Compound	Symmetry	Case	Functional	Remark	Result
AgZnGaSe3	Cc	Se vacancy	ML-r2SCAN with HSE06 band edges	further charges may be stable	(0/−) CTL above the VBM 1.28 eV
monoclinic Cs14GeMn21S30	P2_1, no. 4	-	ML-r2SCAN+rVV10 and HSE06	-	ε∞ 4.34
tetragonal rubidium zirconium telluride RbZr3Te2 (103) surface	P4/nmm, no. 129	-	an ML model of the study of adsorption in HSE06 (starting from r2SCAN+rVV10's structures)	-	HSE06 adsorption energy of CO -2.55 eV
Imm2 Cu2SnTe3(010)/R3m Sb2TeSe2(0001) interface	-	-	ML-r2SCAN+rVV10	this method failed a lab check	W_sep 0.24 J/m²
tetragonal CaGeNi2Sb	I4mm, no. 107	-	ML-r2SCAN meta-GGA	-	formation energy per atom -0.54 eV atom⁻¹
rhombohedral potassium actinium telluride KAcTe2	R-3m, no. 166	-	ML-r2SCAN+rVV10	-	bulk elastic modulus 26.9 GPa
monoclinic Ni5O7Si (001) surface	C2/m, no. 12	from the bulk band edges	ML-HSE06 hybrid DFT	-	E_vac − E_VBM 6.39 eV
tetragonal cadmium zinc telluride Cd3ZnTe4	I-42m, no. 121	-	ML-DD-r2SCANH with spin-orbit coupling	-	predicted energy gap 1.72 eV
cubic Hf4FePt12 intermetallic	Im-3m, no. 229	-	ML-r2SCAN meta-GGA	-	bulk elastic modulus 241 GPa
tetragonal rubidium platinum hydride Rb3PtH5	P4/mbm, no. 127	-	ML-r2SCAN meta-GGA	-	εs 8.5
La6Y6Al4Zn12In9	P-4	(101) surface	ML-RPBE	-	RPBE adsorption energy of H -0.60 eV
orthorhombic calcium phosphide Ca3P4	Fdd2, no. 43	-	ML-HSE06 hybrid DFT	-	ε∞ 8.8